Properties predicted by machine learning for possibly hypothetical materials:

SrV on amorphous ZrO2 by ML-r2SCAN meta-GGA (remark: a learned potential made the glass; this method failed a lab check) → WF_eff 3.55 eV
interface between Ta2Ni and CdS(0001) by ML-r2SCAN meta-GGA → interfacial energy 0.15 J/m2
amorphous Al26Sb14Hf5Te55 by ML-r2SCAN+rVV10 (remark: a learned potential made the glass) → density (d) 5.19 g/cc
trigonal Cr2GdSi2 (11-20) surface (P31c) by ML-r2SCAN meta-GGA → γ_surf 1.65 J/m2
tetragonal Bi4CrSbTi10 (I422) by ML-r2SCAN meta-GGA → plasma frequency ωp 1.75 eV
monoclinic Cr6N2O3Te (C2/m) by ML-r2SCAN meta-GGA → heat of formation -1.10 eV/atom
tetragonal Be8Cd7P32PbSn16 (100) surface (P-4) by ML-r2SCAN meta-GGA → γ_surf 0.77 J/m2
triclinic B4Co4Pd (P-1) by ML-r2SCAN meta-GGA → incompressibility 255 GPa
F in Rh at 600 K by ML-r2SCAN meta-GGA → ΔG_seg at grain boundaries -1.39 eV
Zn2InPN4 (R32) by ML-r2SCAN+rVV10 → predicted E_gap 1.57 eV
tetragonal Cr8Ga10Ni4Y3 (I4/mmm) by ML-r2SCAN meta-GGA → predicted E_gap 0.00 eV
Sr3SiSe5 (P63mc) by ML-r2SCAN meta-GGA → static dielectric constant ε0 12.5
KLa2TaO6 (C2/m) by ML-r2SCAN meta-GGA → electron effective mass 2.15 m_0
ScCuSe3O6 (P42) by ML-r2SCAN meta-GGA → optical dielectric constant 4.73
amorphous Ni0.4Co0.28B0.23Ta0.09 alloy by ML-r2SCAN meta-GGA (remark: a learned potential made the glass; the modulus is about 15% above a fully relaxed glass's) → Young modulus 167 GPa
tetragonal AuHfNb2 (P4mm) by ML-r2SCAN meta-GGA → electrical resistivity at 300 K 26.7 μΩ·cm
tetragonal AsGa6P5 (I-42d) by ML-r2SCAN meta-GGA → electronic part of the relative permittivity at the r²SCAN level 9.6
cubic PbS (Fm-3m), S-site N (NS), in the growth that favours it most by ML-r2SCAN+rVV10 with HSE06 band edges (remark: further charges may be stable) → defect formation energy E^f for a mid-gap Fermi level 2.79 eV
CuAl2(101) contact to ZnSnP2(100) by ML-r2SCAN+rVV10 with HSE06 band edges (remark: this method failed a lab check) → n-type SBH 0.95 eV
SrCa3Mg2P10 (P63/mmc), at 300 K by ML-r2SCAN meta-GGA → lattice thermal conductivity κ_pure of isotopically pure material 2.42 W m⁻¹ K⁻¹
Pt(001) on a HfN(001) (rock salt structure) substrate by ML-r2SCAN+rVV10 (remark: this method failed a lab check) → ideal work of separation 4.62 J/m2
rhombohedral AuCa2InO4 (0001) surface (R-3m) by ML-r2SCAN meta-GGA → γ_surf 1.25 J/m2
triclinic IMg8MoSb15Sn7 (P1) by ML-HSE06 hybrid DFT → predicted E_gap 0.65 eV
orthorhombic AgP4Sn3 (Pmm2) by ML-r2SCAN meta-GGA → plasma frequency ωp 3.57 eV
Hg2GeO4 (Fddd), La on Hg's site by ML-HSE06 hybrid DFT (remark: further charges may be stable) → (+/0) thermodynamic transition level above the valence band edge 2.28 eV
cubic MgY4Zr (111) surface (F-43m) by ML-r2SCAN meta-GGA → γ_surf 1.07 J/m2
film of crystalline LaAlHf2 on ZrO2 by ML-r2SCAN meta-GGA (remark: a learned potential made the glass) → work of adhesion Wad for rigid separation 3.84 J/m2
orthorhombic O12Sc2W3, Sc-site Zr (ZrSc) by ML-HSE06 hybrid DFT (remark: further charges may be stable) → (+/0) thermodynamic transition level above the valence band edge 4.95 eV
tetragonal ClHf (P4/mmm) by ML-DFT (PBEsol) → modulus of rigidity (G) 39.2 GPa
Tl(0001) on a GeO2(100) (rutile structure) substrate by ML-r2SCAN+rVV10 with HSE06 band edges → n-type SBH -0.32 eV
a-Zr0.43Ti0.3Ta0.18Lu0.09O2.04 by ML-r2SCAN+rVV10 (remark: a learned potential made the glass) → Young modulus 122 GPa
Au(001) on a Ti2N(110) (anti-rutile structure) substrate by ML-r2SCAN+rVV10 (remark: this method failed a lab check) → ideal work of separation 3.49 J/m2